CePtBN (P4/nmm); ML-r2SCAN meta-GGA; size of the spin polarisation at Fermi level 10 %